Approximate values from a learned model for known or invented materials.

formula	space group	case	functional	remark	result
amorphous Al77Co23 oxynitride with 50% N	-	-	ML-r2SCAN+rVV10	a learned potential made the glass	density 3.59 g cm⁻³
V4As3–AlGaN2(10-10) interface	-	-	ML-r2SCAN with HSE06 band edges	this method failed a lab check	n-type barrier height 1.74 eV
CuTl2As	Cmcm	-	ML-r2SCAN	-	B_0 27.4 GPa
Na2MgZrSi2O7F2	P21/c	-	ML-HSE06	-	estimated VBM–CBM gap 6.71 eV
GaAs1−xPx (x = 0.0625)/In0.3125Ga0.6875As0.5P0.5 heterostructure (substrate: GaAs(001))	-	-	ML-HSE06 + SOC	this method failed a lab check	band offset CBM(In0.3125Ga0.6875As0.5P0.5) − CBM(GaAs0.9375P0.0625) -0.04 eV
orthorhombic ScGe2(021)/hexagonal InN(10-10) contact	-	-	ML-r2SCAN+rVV10 with HSE06 band edges	this method failed a lab check	n-type barrier height -0.79 eV
Rb5GeP3	Pnma	-	ML-r2SCAN+rVV10	without LO-TO splitting	ω_max(Γ) 395 cm⁻¹
YZn12 on SiGe(110)	-	-	ML-r2SCAN	-	interfacial energy σ 0.85 J m⁻²
La0.5Bi0.5Ga0.25Sc0.75O3/KNbO3 heterostructure (substrate: LaInO3(001))	-	-	an ML model of a dielectric-dependent hybrid + SOC	this method failed a lab check	band offset VBM(La0.5Bi0.5Ga0.25Sc0.75O3) − VBM(KNbO3) 0.39 eV
Y4Zr3MnO12	P-1	-	ML-r2SCAN+U	-	B_0 166 GPa
InxGa1−xP (x = 0.3125)/AlN1−xPx (x = 0.3125) heterostructure (substrate: GaAs(001))	-	-	ML-HSE06 + SOC	this method failed a lab check	band offset CBM(AlN0.6875P0.3125) − CBM(In0.3125Ga0.6875P) -0.18 eV
Sc16FeW7O48	P1	-	ML-HSE06	-	estimated VBM–CBM gap 2.10 eV
ZnTe	P3m1	interstitial Zn	ML-HSE06	further charges may be stable	(0/+1) charge transition level above the VBM 1.15 eV
KNbO(SeO3)2	Cmcm	-	ML-r2SCAN+rVV10	-	CBM effective mass 1.59 m_0
NiSc2O4	Imma	O migration by the vacancy mechanism, charge: -2, path: the easiest	ML-r2SCAN+U on a learned potential's paths	-	migration barrier 0.78 eV
AlxGa1−xAs (x = 0.4375)/GaAs heterostructure (substrate: GaP(110))	-	-	ML-HSE06 + SOC	this method failed a lab check	band offset CBM(GaAs) − CBM(Al0.4375Ga0.5625As) 0.11 eV
Ba2SnIr3O12	C2	-	ML-HSE06	-	ε_∞ 9.4
Sr5Si2P6	Pbam	-	ML-r2SCAN+rVV10	-	CBM effective mass 0.33 m_0
a-Se-Ge-Si-S (31 at.% Ge, 26 at.% Si and 9 at.% S, balance Se)	-	-	an ML model of a learned potential	-	density 3.70 g cm⁻³
NiIrB2	P-6m2	-	ML-r2SCAN, quasi-harmonic to first order	-	direction-averaged linear expansion coefficient α_L(300 K) computed with the r2SCAN functional 8.5 ppm/°C
Sr3Se2I2	I4/mmm	-	ML-r2SCAN+rVV10	-	formation energy per atom -2.13 eV/atom
LiAc2VO6	R-3	-	ML-PBE0	-	estimated VBM–CBM gap 4.30 eV
Ca2NiIrO6	P21/c	neutral O vacancy, O-rich	ML-r2SCAN+U	-	energy of formation 3.21 eV
HgNi2Se3	P-3m1	-	ML-r2SCAN	-	B_0 60 GPa